ML estimates.

Within ML-DFT (r2SCAN), a neutral vacant Ga site (Va(Ga)) in barium zinc gallium silicide Ba2Zn4GaSi3 [P-4m2, tetragonal] (Ga-rich) is found to have a defect formation energy of 0.73 eV.
A neutral O vacancy in Cu2RuO4 [Imm2] (O-rich) was studied in ML-DFT (PBEsol), where its defect formation energy equals 2.55 eV.
A neutral Co vacancy in Sr2Co2O5 [Pm] (Co-rich) was studied in ML-r2SCAN+U, where its defect formation energy equals 3.29 eV.
A neutral vacant Sr site (Va(Sr)) in Sr8Se5S2 [P213, cubic] (Sr-rich) was studied in ML-r2SCAN+rVV10, where its defect formation energy equals 1.04 eV.
A neutral vacant Se site (Va(Se)) in CsAlAs2Se5 [P1, triclinic] (Se-rich) was studied in ML-DFT (r2SCAN), where its defect formation energy equals 1.12 eV.
A neutral vacant O site (Va(O)) in C9H18N4O5 [P21, monoclinic] (O-rich) was studied in ML-DFT (r2SCAN), where its defect formation energy equals 2.84 eV.
Within ML-DFT (r2SCAN), a neutral Ga vacancy in Ga2PtSi2 [C2/m] (Ga-rich) is found to have a defect formation energy of 0.75 eV.
A neutral vacant S site (Va(S)) in MgS (magnesium sulfide) [P63mc, hexagonal] (S-rich) was studied in ML-r2SCAN+rVV10, where its defect formation energy equals 4.87 eV.